Estimates from a network trained on simulations for possibly hypothetical materials.

| formula | method | remark | Young's modulus E [GPa] |
|---|---|---|---|
| amorphous 34.2Al2O3·45.6HfO2·20.1WO3 | ML-r2SCAN+rVV10 | a learned potential made the glass | 121 |